Machine-learning estimates, not calculations

## HfSi (001) on a RbErO2 (10-14) substrate
ML-estimated r2SCAN+rVV10 results
remark: this method failed a lab check: work of separation
work of separation per unit area: 1.37 J/m²

## Sn (100) on a hexagonal ZnS (10-10) [4H polytype] substrate
ML-estimated r2SCAN+rVV10 results
remark: this method failed a lab check: work of separation
work of separation per unit area: 0.53 J/m²